crystal; symmetry; system; theory; result
PtSn2Y; Immm; (010) surface plane; an ML model of the study of adsorption in HSE06+D4 (starting from r²SCAN's structures); adsorption energy of CO by HSE06+D4 -1.08 eV
CaGe2; Fddd; (131) surface; an ML model of the study of adsorption in HSE06+D4 (starting from r²SCAN's structures); adsorption energy of O by HSE06+D4 -1.03 eV
Ba2Zn3In5; P-4m2; (112) surface; an ML model of the study of adsorption in HSE06+D4 (starting from r²SCAN's structures); adsorption energy of S by HSE06+D4 -1.51 eV
Ca4Mg3Cu2; C2/m; (001) surface; an ML model of the study of adsorption in HSE06+D4 (starting from r²SCAN's structures); adsorption energy of N by HSE06+D4 -1.22 eV
Cr3Ga3Si4; Im-3m; (111) surface plane; ML-r²SCAN; adsorption energy of Cl by r2SCAN -1.42 eV
La4CoNi2; C2/m; (131) surface; ML-r²SCAN; adsorption energy of O by r2SCAN -2.85 eV
CrO4Ti; Cmmm; (310) surface plane; ML-RPBE; adsorption energy of CO by RPBE -0.33 eV
P3TeTi3; I-43m; (110) surface plane; ML-RPBE; adsorption energy of OH by RPBE -0.77 eV